Estimates, from a fitted model

# ML-estimated volume per atom [Å³ per atom]; ML-estimated thermal conductivity [W/(cm K)]; ML-estimated bulk modulus [gigapascals]
Nb₃Ag, 17.77, 0.133, 171
Nd3TaCl3O6, 15.75, 0.0152, 107
KGaP₂S₆, 24.1, 0.0129, 19.9
Zr₅H₁₆P₂O₁₀N₂ (space group P1̄), 9.84, 0.0203, 55
KCrCoF6 (space group P21/c), 13.68, 0.0211, 53
Rb2Re3Se4Cl3, 27.7, 0.0092, 18.3
BaGa₂As₂S₇, 24.7, 0.0082, 27.8
Eu₁₃Ho₂Br₁₈O₇, 26.8, 0.0109, 35.1
Mg₀.₁₅Zn₀.₈₅Sb, 25.1, 0.0226, 52
YbBH₃N₃, 9.28, 0.070, 71
SrGeAs₂, 26.0, 0.0273, 46.9
H₅P₃SBr₄O₂N₄, 17.16, 0.0128, 13.1
Zn₂In₂Si₃O₁₁, 11.15, 0.0481, 146
Al5AsH2O7, 11.89, 0.053, 97
Sm₂SiO₄F₂, 12.59, 0.0244, 136
InN₀.₈₅P₀.₁₅, 16.76, 0.285, 116
RbEuSb, 40.5, 0.0123, 20.6
YGaIr₄, 16.51, 0.062, 232
Y6Be6Si3I4O31, 12.29, 0.0178, 104
Sc6SiS4, 18.48, 0.071, 95
NaTlSe₂S, 26.4, 0.00482, 22.7
Ca₂Cu₅H₂P₄O₁₈, 11.06, 0.0255, 85
Sr₇CN₆, 19.89, 0.0213, 58
LiAg(CN)₂, 16.72, 0.0162, 20.7